Learned estimates of DFT results (not first-principles results).

formula & space group & case & functional & result \\
\hline
BAlN2 & Pmc21 & N migration by the vacancy mechanism, charge: -3, path: the easiest & ML-HSE06 on a learned potential's paths & migration energy barrier 3.02 eV \\
Na$_2$TePdO$_4$(0 1 0) surface & P2$_1$2$_1$2, no. 18 & from the bulk band edges & ML-HSE06 & valence band maximum below the vacuum level 4.97 eV \\